# Learned estimates of DFT results

monolayer ZrS3 on NbN(100)
functional: ML-r2SCAN+rVV10 with HSE06 band edges
remark: this method failed a lab check
Schottky barrier height for electrons: 0.2 eV

1L-Sb2Te3 supported on ZrSiSe
functional: ML-r2SCAN+rVV10 with HSE06 band edges
remark: this method failed a lab check
Schottky barrier height for electrons: 0.3 eV